Estimated by a model fitted to DFT

According to ML-r²SCAN+rVV10, AcH$_2$(111) grown on LuMg(100) has an ideal work of separation of 1.7 J/m^2.

According to ML-r²SCAN+rVV10, Sr(001) on Sn-ended Ti2SnC(0001) (211 MAX structure) (remark: this method has passed no lab check, and failed one on pairs that react) has an ideal work of separation of 1.8 J/m^2.

According to ML-r²SCAN+rVV10, TmOI(001) grown on CuGaO$_2$(01$\bar{1}$2) has an ideal work of separation of 0.3 J/m^2.

At the ML-r²SCAN+rVV10 level, I4/mcm Fe2B(211) on P-6m2 MoC(10-11) shows an ideal work of separation of 4 J/m^2.

At the ML-r²SCAN+rVV10 level, P42/n Zr3Ge(100) on F-43m ZnSe(100) (remark: this method failed a lab check: work of separation) shows an ideal work of separation of 2.6 J/m^2.

According to ML-r²SCAN+rVV10, P63/mmc Ti2AlC(0001) on Fm-3m SrO(100) (remark: this method failed a lab check: work of separation) has an ideal work of separation of 0.9 J/m^2.

At the ML-r²SCAN+rVV10 level, RhTe(10$\bar{1}$0) grown on MgSiAs$_2$(101) (remark: this method failed a lab check: work of separation) shows an ideal work of separation of 0.9 J/m^2.

According to ML-r²SCAN+rVV10, BaWO$_4$(001) grown on Ar(100) has an ideal work of separation of 0.2 J/m^2.

According to ML-r²SCAN+rVV10, Sr$_2$NBr(10$\bar{1}$4) grown on hexagonal BN(0001) has an ideal work of separation of 0.3 J/m^2.

At the ML-r²SCAN+rVV10 level, Ag$_2$F(10$\bar{1}$0) grown on KAuO$_2$(010) (remark: this method failed a lab check: work of separation) shows an ideal work of separation of 0.6 J/m^2.

According to ML-r²SCAN+rVV10, Mg(0001) on Al2O3(0001) (corundum structure) (remark: this method failed a lab check: a work of adhesion's change between two substrates) has an ideal work of separation of 1 J/m^2.

At the ML-r²SCAN+rVV10 level, Rh(111) grown on RuAl(111) shows an ideal work of separation of 4.7 J/m^2.